monoclinic RuInBa2O6 (space group P21/c) by ML-r2SCAN -> energy separation to the next conduction band of the same spin 0.1 eV
KGdTe2 (space group R-3m) by ML-r2SCAN+rVV10 -> energy separation to the next conduction band of the same spin 0.2 eV
monoclinic Eu2SiN2Br2 (space group C2/m) by ML-r2SCAN -> energy separation to the next conduction band of the same spin 0.5 eV
trigonal MnSrRb2Br6 (space group P312) by ML-r2SCAN+U+rVV10 -> energy separation to the next conduction band of the same spin 0.1 eV
C8H7FeN3OS2 (space group P-1) by ML-r2SCAN+rVV10 -> energy separation to the next conduction band of the same spin 0.1 eV
monoclinic Gd5As2O10Br (space group C2/m) by ML-r2SCAN -> energy separation to the next conduction band of the same spin 0.2 eV
C16H14FeBr4O2S2 (space group P-1) by ML-r2SCAN+rVV10 -> energy separation to the next conduction band of the same spin 0.0 eV
triclinic V2CrAgO7 (space group P-1) by ML-r2SCAN+U -> energy separation to the next conduction band of the same spin 0.0 eV